Estimates for ideal, clean interfaces

When CsCl-type SmRh (110) with a cubic TiN (100) overlayer is calculated with surrogate r2SCAN+rVV10, the ideal work of separation is 2 J/m².

We ran surrogate r2SCAN+rVV10 on tetragonal PdHg (110) with a hexagonal Tm (0001) overlayer and found that its ideal work of separation is 3.2 J/m².

We ran surrogate r2SCAN+rVV10 on cubic Nb<sub>3</sub>Sn (100) with an α-Ga (001) overlayer and found that its ideal work of separation is 3.2 J/m².

We ran surrogate r2SCAN+rVV10 on cubic GeTe (110) with a cubic YbHg (110) overlayer (remark: this method failed a lab check: work of separation) and found that its ideal work of separation is 1.4 J/m².

We ran surrogate r2SCAN+rVV10 on the CoAl (110)–Al<sub>2</sub>O<sub>3</sub> (11−20) (corundum type) interface (remark: this method failed a lab check: a work of adhesion's change between two substrates) and found that its ideal work of separation is 1.8 J/m².

We ran surrogate r2SCAN+rVV10 on tetragonal InGaSb<sub>2</sub> (112) [zincblende (110)] with an antifluorite K<sub>2</sub>S (110) overlayer and found that its ideal work of separation is 0.4 J/m².

When cubic C (100) with a cubic KNiF<sub>3</sub> (100) overlayer is calculated with surrogate r2SCAN+rVV10, the ideal work of separation is 1.7 J/m².

When fcc Au (111) with an orthorhombic NbB (001) overlayer is calculated with surrogate r2SCAN+rVV10, the ideal work of separation is 3 J/m².